compound & symmetry & case & functional & remark & result \\
\hline
Sc2Si3Ir7Pd9Rh7 & Cmce & - & ML-DFT-r2SCAN & - & plasma energy ħω_p 3.26 eV \\
BeMgH4 & Cmcm & (111)-oriented surface & ML-DFT-r2SCAN & - & surface energy γ 0.38 J/m2 \\
YSbSe3 & Pnma & - & ML-DFT-r2SCAN & - & formation energy -1.23 eV/atom \\
C12H8CoN4 & C2/c & - & ML-DFT-HSE06 & - & predicted energy band gap 3.46 eV \\
Al & P63/mmc & dilute V solute & ML-DFT-r2SCAN & - & heat of solution with respect to the pure elemental solute -0.62 eV \\
PtRh3Co12 & Im-3m & - & ML-DFT-r2SCAN & - & modulus of rigidity 89 GPa \\
Zn3B4H12O3 & Cmc21 & - & ML-DFT-r2SCAN & without LO-TO splitting & highest-frequency Γ mode without LO–TO splitting 2730 cm⁻¹ \\
6H-SiC(0001)/Hf3Si2 interface & - & - & ML-r2SCAN with HSE06 band edges & this method failed a lab check & electron barrier height 0.72 eV \\
CuOsRu6Zr6 & R-3 & (0001)-oriented surface & ML-DFT-r2SCAN & - & surface energy γ 2.37 J/m2 \\
amorphous Ge–Te–Se (30 at.% Ge, 29 at.% Te and 41 at.% Se) & - & - & ML-r2SCAN with HSE06's shift & a learned potential made the glass; this method failed a lab check & predicted Tauc bandgap Eg 0.98 eV \\
Th3Hf8N & P63mc & neutral nitrogen vacancy, N-rich & ML-DFT-r2SCAN & - & energy of formation 3.99 eV \\
Zn8AgMg3 & P3m1 & - & ML-DFT-r2SCAN & - & predicted energy band gap 0.00 eV \\